Predictions of a model fitted to DFT for possibly hypothetical materials

Nb2Te2Se [C2/m, No. 12]
functional: ML-r²SCAN
bulk modulus B: 60 GPa

V2Cu2SiMoO11 [P2_1, No. 4]
functional: ML-r2SCAN+rVV10
predicted E_gap: 0.69 eV

glassy Fe61Si18B21
functional: ML-r²SCAN
remark: a learned potential made the glass
density: 6.63 g/cm³

Cr [Im-3m], dilute Cu solute
functional: ML-r²SCAN
enthalpy of dissolution of the solute from its elemental form: 0.90 eV